Properties predicted by machine learning (not calculations)

orthorhombic Cs8Nb7PO16F16 in Imma was studied in ML-DFT-HSE06, where its predicted smallest valence-to-conduction band separation at the same k-point equals 4.53 eV.
tetragonal Sr9NiC15 in P4/nmm was studied in ML-DFT-HSE06, where its predicted smallest valence-to-conduction band separation at the same k-point equals 1.35 eV.